# Learned estimates of DFT results for known or invented materials

orthorhombic HfN$_{2}$Zn (space group Ama2, orthorhombic) by ML-r2SCAN → highest shear-mode piezoelectric charge coefficient 14.6 pC/N
NH4Be2(YO3)F2 (space group R3) by ML-r2SCAN+rVV10 and r2SCAN → highest shear-mode piezoelectric charge coefficient 11.0 pC/N
hexagonal Fe$_{7}$MnO$_{21}$Si$_{5}$Sn (space group P$\bar{6}$c2, hexagonal) by ML-r2SCAN+U and HSE06 → highest shear-mode piezoelectric charge coefficient 2.32 pC/N
tetragonal Na$_{2}$Se$_{4}$W (space group I$\bar{4}$2m, tetragonal) by ML-r2SCAN+rVV10 and r2SCAN → highest shear-mode piezoelectric charge coefficient 33.1 pC/N
tetragonal Mg$_{4}$MnSSe$_{4}$ (space group I$\bar{4}$, tetragonal) by ML-r2SCAN+rVV10 and HSE06 → highest shear-mode piezoelectric charge coefficient 10.3 pC/N
AcYGaP3 (space group Pmn21) by ML-r2SCAN → highest shear-mode piezoelectric charge coefficient 9.7 pC/N
hexagonal C$_{3}$SbTa$_{3}$ (space group P$\bar{6}$m2, hexagonal) by ML-r2SCAN → highest shear-mode piezoelectric charge coefficient 6.4 pC/N
NaYMgTeO6 (space group P21) by ML-r2SCAN → highest shear-mode piezoelectric charge coefficient 4.0 pC/N
cubic Cs$_{3}$La$_{3}$Sb$_{4}$ (space group I$\bar{4}$3d, cubic) by ML-r2SCAN → highest shear-mode piezoelectric charge coefficient 7.5 pC/N
Li3PdF7 (space group Cm) by ML-r2SCAN → highest shear-mode piezoelectric charge coefficient 5.7 pC/N
triclinic LaN$_{3}$Sc (space group P1, triclinic) by ML-r2SCAN → highest shear-mode piezoelectric charge coefficient 19.9 pC/N
hexagonal AuLiO$_{5}$Sb (space group P$\bar{6}$2m, hexagonal) by ML-r2SCAN → highest shear-mode piezoelectric charge coefficient 8.3 pC/N
tetragonal CdClRb$_{4}$Te$_{15}$V$_{5}$ (space group P4, tetragonal) by ML-r2SCAN → highest shear-mode piezoelectric charge coefficient 17.2 pC/N
cubic ordered Mg$_{0.75}$Hg$_{0.25}$S (space group P$\bar{4}$3m, cubic) by ML-r2SCAN+rVV10 and r2SCAN → highest shear-mode piezoelectric charge coefficient 12.6 pC/N
monoclinic MgO$_{7}$Sb$_{3}$ (space group Pm, monoclinic) by ML-r2SCAN+U and HSE06 → highest shear-mode piezoelectric charge coefficient 13.4 pC/N
rhombohedral Lu$_{4}$O$_{9}$Sr$_{3}$ (space group R3, rhombohedral) by ML-r2SCAN → highest shear-mode piezoelectric charge coefficient 5.5 pC/N
rhombohedral AsLaO$_{6}$Pt (space group R32, rhombohedral) by ML-r2SCAN → highest shear-mode piezoelectric charge coefficient 10.2 pC/N
tetragonal Ag$_{2}$AlInSe$_{4}$ (space group I$\bar{4}$, tetragonal) by ML-r2SCAN+rVV10 and r2SCAN → highest shear-mode piezoelectric charge coefficient 20.2 pC/N
tetragonal Ag$_{2}$CdGeS$_{4}$ (space group I$\bar{4}$2m, tetragonal) by ML-r2SCAN+rVV10 and r2SCAN → highest shear-mode piezoelectric charge coefficient 16.6 pC/N
hexagonal HHoS (space group P$\bar{6}$m2, hexagonal) by ML-r2SCAN → highest shear-mode piezoelectric charge coefficient 4.2 pC/N
hexagonal AsIn$_{3}$O$_{4}$ (space group P6$_{3}$, hexagonal) by ML-r2SCAN → highest shear-mode piezoelectric charge coefficient 10.0 pC/N
orthorhombic H$_{8}$KN$_{3}$ (space group C222$_{1}$, orthorhombic) by ML-r2SCAN+rVV10 and r2SCAN → highest shear-mode piezoelectric charge coefficient 6.9 pC/N
monoclinic strontium hexafluoroaurate (space group C2, monoclinic) by ML-r2SCAN+rVV10 and r2SCAN → highest shear-mode piezoelectric charge coefficient 23.7 pC/N
tetragonal CaErMo$_{2}$O$_{8}$ (space group I$\bar{4}$, tetragonal) by ML-r2SCAN+U and HSE06 → highest shear-mode piezoelectric charge coefficient 14.5 pC/N
Ga3InP4 (space group Pc) by ML-r2SCAN → highest shear-mode piezoelectric charge coefficient 1.44 pC/N
Cu4ZrSe4 (space group I-42m) by ML-r2SCAN+rVV10 and r2SCAN → highest shear-mode piezoelectric charge coefficient 2.08 pC/N
tetragonal Be$_{2}$GeP$_{4}$ (space group I$\bar{4}$2d, tetragonal) by ML-r2SCAN → highest shear-mode piezoelectric charge coefficient 1.77 pC/N
triclinic Cd$_{2}$InN$_{4}$Sb (space group P1, triclinic) by ML-r2SCAN → highest shear-mode piezoelectric charge coefficient 10.3 pC/N
SrZnZr2N4 (space group P4mm) by ML-r2SCAN → highest shear-mode piezoelectric charge coefficient 12.6 pC/N
orthorhombic CaH$_{4}$Mg (space group Cmc2$_{1}$, orthorhombic) by ML-r2SCAN → highest shear-mode piezoelectric charge coefficient 23.5 pC/N
tetragonal Al$_{2}$Ge$_{7}$S$_{4}$Te$_{28}$Zn$_{15}$ (space group I$\bar{4}$2m, tetragonal) by ML-r2SCAN+rVV10 and r2SCAN → highest shear-mode piezoelectric charge coefficient 2.26 pC/N
triclinic As$_{2}$Cu$_{2}$MgO$_{8}$ (space group P1, triclinic) by ML-r2SCAN and HSE06 → highest shear-mode piezoelectric charge coefficient 12.7 pC/N